All values below are estimates from a machine-learned model of what the named method would give, not calculations or measurements. Some random noise has been added.

For reference, the surrogate HSE06 pair binding energy (neutral charge states, negative if unbound) for SiGe, ordered as zinc blende (the real alloy is random) with the Fe interstitial sitting right next to interstitial F is 0.91 eV.
The surrogate r2SCAN result for the film-substrate work of separation (including relaxation, with the impurity remaining on the surface where it is more stable) of Cr(110)/orthorhombic perovskite-type YAlO3(001) with 11.5 atoms of H per square nanometre between film and substrate (remark: not checked against measurements) is 1.3 J/m2.
We consider one Ni atom in an interstitial position at the interface of SiGe(110) with an overlayer of Zr2Si (relaxed from COD 2310931) (remark: an idealized interface), for which the surrogate r2SCAN segregation energy is about -1.77 eV.
The surrogate HSE06 prediction for the overall binding energy of a vacant site bordered by two P and one Ga in substitutional positions in germanium (remark: all defects neutral) is 3.61 eV.
For the pair binding energy for Sb on the Mg sublattice with a single P atom replacing O as its nearest neighbour in rock-salt MgO (remark: all defects neutral), the surrogate HSE06 value is 4.9 eV.
Q: What is the surrogate r2SCAN interfacial segregation energy (energy at the preferred interface site, taking the semiconductor interior as zero) for Te on the Si sublattice placed at the Zr (hcp)-on-Si(111) interface (remark: an idealized interface)? A: -2.3 eV.
Method: surrogate HSE06; property: complex binding energy (sum of the two neutral formation energies minus that of the neutral pair); structure: the nearest-neighbour pair of interstitial Sc and S substituting for O in wurtzite BeO; value: about 0.33 eV.
Note on the Co(0001)/ZrO2(101) (tetragonal zirconia structure) junction incorporating 4.4e14 O atoms per square centimetre (remark: this method failed a lab check: a work of adhesion's change between two substrates): interfacial work of separation with surrogate r2SCAN+rVV10 is 1.1 J/m2.
Going by surrogate HSE06, the trap binding energy (last interstitial only, all species neutral, positive if trapped) for Na at an interstitial site attached to the dopant-decorated vacancy Sn3V in germanium should be 1.16 eV.
The surrogate r2SCAN+rVV10 result for the work of separation of the TiAl(101)/HfO2(111) (baddeleyite structure) stack with 8.2 atoms of Mn per square nanometre between the layers (remark: this method failed a lab check: a work of adhesion's change between two substrates) is 2.10 J/m2.
The value we adopt for the surrogate r2SCAN segregation energy (dopant energy at the best interface site minus that inside the semiconductor) of an interstitial Na atom at the boundary between Si(110) and a film of CoSi (remark: an idealized interface) is -2.2 eV.
Entry for the vacancy-dopant cluster S2Bi2V in germanium: surrogate HSE06 total binding energy (neutral cluster relative to all its separate neutral parts, positive if bound) = about 7.81 eV.
For a system consisting of C substituting for W as a nearest neighbour of the Ru adatom in monolayer WSe2, the surrogate HSE06 binding energy (neutral pair relative to its separate neutral parts, positive if bound) is about 5.0 eV.
Surrogate r2SCAN puts the bulk-to-interface segregation energy for the Mo interstitial at the plane of contact between NiGe and Ge(001) (remark: an idealized interface) at about -2.5 eV.
